Surrogate-model predictions

crystal & space group & case & theory & remark & result \\
\hline
zinc-blende GaAs & F-43m & Ga on As's site next to Sr on Ga's site & estimated HSE06 hybrid DFT & - & Eb for Fermi level in the middle of the gap (> 0 is attractive) 0.31 eV \\
SiC & F-43m & As migration by the interstitial mechanism, 3C, charge +2 & ML-estimated r2SCAN meta-GGA & - & migration barrier 2.77 eV \\
wurtzite GaN & P63mc & S on N's site next to interstitial Cr & ML-predicted HSE06 hybrid DFT & - & Eb for neutral pair from neutral constituents (> 0 is attractive) 0.1 eV \\
monoclinic ZrO2 & - & (F_O–S_O) defect complex & ML-HSE06 hybrid DFT & - & Eb for F_O^{+} + S_O^{4+} → (F_O–S_O)^{5+} (> 0 is attractive) -0.39 eV \\
c-BN & - & (Br_N–Ge_B) defect complex & surrogate HSE06 hybrid DFT & - & Eb for Br_N^{0} + Ge_B^{+} → (Br_N–Ge_B)^{+} (> 0 is attractive) 1.43 eV \\
zincblende SiGe & - & (Sn_Si–O_i) defect complex, long-range-ordered alloy & ML-HSE06 hybrid DFT & - & Eb for Fermi level at the valence band maximum (> 0 is attractive) -0.04 eV \\
InGaZnO4 & P2/m & Ca on Ga's site next to Ga on Zn's site, an ordered alloy & ML-predicted HSE06 hybrid DFT & - & Eb for neutral pair from neutral constituents (> 0 is attractive) 2.9 eV \\
diamond (C) & - & (Se_C–Fe_i) defect complex & ML-estimated HSE06 hybrid DFT & - & Eb for Se_C^{0} + Fe_i^{+} → (Se_C–Fe_i)^{+} (> 0 is attractive) 1.43 eV \\
AlN & P63mc & vanadium migration by the interstitial mechanism, wurtzite, charge +1 & ML-r2SCAN meta-GGA & - & migration barrier 2.39 eV \\
sinoite (Si2N2O) & - & (P_O–C_i) defect complex & ML-estimated HSE06 hybrid DFT & shallow levels aren't counted & charge-state transition level (+/2+) referenced to the VBM 0.52 eV \\
fluorite-type CaF2 & - & migration of the Cu_Ca–v_Ca pair, q=-3 & ML-estimated HSE06 hybrid DFT & - & migration barrier 1.68 eV \\
Sc2O3 & Ia-3 & Mo migration by the vacancy mechanism, bixbyite, on Sc's site, paired with a vacancy of Sc, charge 0 & ML-predicted r2SCAN meta-GGA & - & migration barrier 3.29 eV \\
alpha-Al2O3 & - & (Ca_Al–Fe_Al) defect complex & estimated HSE06 hybrid DFT & shallow levels aren't counted & charge-state transition level (2-/-) referenced to the VBM 4.8 eV \\
zircon-type ZrSiO4 & - & (B_Zr–Sc_Zr) defect complex & ML-predicted HSE06 hybrid DFT & - & Eb for Fermi level at the valence band maximum (> 0 is attractive) 0.49 eV \\
BAs & F-43m & Na migration by the vacancy mechanism, zinc-blende, on B's site, paired with a vacancy of B, charge +1 & ML-HSE06 hybrid DFT & - & migration barrier 3.63 eV \\
HfO2 & P21/c & W migration by the interstitial mechanism, monoclinic, charge +3 & estimated HSE06 hybrid DFT & - & migration barrier 2.98 eV \\
CdTe & F-43m & F migration by the interstitial mechanism, zinc-blende, charge -1 & surrogate r2SCAN meta-GGA & - & migration barrier 0.96 eV \\
zincblende InP & - & (Fe_In–Cl_i) defect complex & ML-HSE06 hybrid DFT & - & Eb for Fe_In^{-} + Cl_i^{0} → (Fe_In–Cl_i)^{-} (> 0 is attractive) 0.65 eV \\
diamond cubic Si & - & (Re_Si–S_Si) defect complex & ML-estimated HSE06 hybrid DFT & shallow levels aren't counted & charge-state transition level (0/+) referenced to the VBM 1.02 eV \\
zincblende ZnSe & - & (Ti_Zn–H_i) defect complex & ML-predicted HSE06 hybrid DFT & - & Eb for Ti_Zn^{+} + H_i^{-} → (Ti_Zn–H_i)^{0} (> 0 is attractive) 0.92 eV \\
2H-WSe2 & P63/mmc & vacancy of Se next to interstitial Cu & ML-estimated HSE06 hybrid DFT & - & Eb for v_Se^{-} + Cu_i^{0} → (v_Se–Cu_i)^{-} (> 0 is attractive) 1.47 eV \\
α-BeO & - & (Br_O–Ta_Be) defect complex & estimated HSE06 hybrid DFT & shallow levels aren't counted & charge-state transition level (3-/2-) referenced to the VBM 9.23 eV \\
ZrHfO4 & Pc, #7 & (W_Hf–N_i) defect complex, long-range-ordered alloy & ML-predicted HSE06 hybrid DFT & - & Eb for W_Hf^{2+} + N_i^{3+} → (W_Hf–N_i)^{5+} (> 0 is attractive) -0.42 eV \\
zincblende ZnS & F-43m, #216 & (Al_Zn–Cr_i) defect complex & ML-predicted HSE06 hybrid DFT & - & Eb for Al_Zn^{+} + Cr_i^{0} → (Al_Zn–Cr_i)^{+} (> 0 is attractive) 0.23 eV \\
HfSiO4 & I41/amd, #141 & (Ge_Si–Nb_Si) defect complex & estimated HSE06 hybrid DFT & shallow levels aren't counted & charge-state transition level (+/2+) referenced to the VBM 0.02 eV \\
bixbyite In2O3 & - & (Cd_In–Co_i) defect complex & ML-estimated HSE06 hybrid DFT & - & Eb for Fermi level in the middle of the gap (> 0 is attractive) 1.2 eV \\
β-Si3N4 & - & (Be_Si–P_Si) defect complex & estimated HSE06 hybrid DFT & - & Eb for Be_Si^{2-} + P_Si^{+} → (Be_Si–P_Si)^{-} (> 0 is attractive) 1.48 eV \\
α-quartz SiO2 & P3221, #154 & (Cu_Si–Hf_Si) defect complex & ML-estimated HSE06 hybrid DFT & shallow levels aren't counted & charge-state transition level (0/+) referenced to the VBM 0.24 eV \\
rocksalt MgO & - & (Cl_O–Zn_Mg) defect complex & ML-HSE06 hybrid DFT & shallow levels aren't counted & charge-state transition level (+/2+) referenced to the VBM 0.4 eV \\
rutile SnO2 & - & Ge hopping between interstitial positions, q=+2 & estimated r2SCAN meta-GGA & - & migration barrier 0.85 eV \\
α-quartz GeO2 & - & (S_O–Ni_i) defect complex & ML-HSE06 hybrid DFT & - & Eb for S_O^{0} + Ni_i^{0} → (S_O–Ni_i)^{0} (> 0 is attractive) 0.3 eV \\
monoclinic Ga2O3 & - & (P_O–Ni_i) defect complex & ML-estimated HSE06 hybrid DFT & - & Eb for Fermi level at the conduction band minimum (> 0 is attractive) 0.54 eV \\